ML-r2SCAN with HSE06 band edges gives TiGe₂ on 4H-SiC(0001) (remark: this method failed a lab check) an n-type Schottky barrier of 1.15 eV.
ML-r2SCAN with HSE06 band edges predicts that Hf₃Si₂ on β-Ga₂O₃(100) (remark: this method failed a lab check) has an n-type Schottky barrier of 0.11 eV.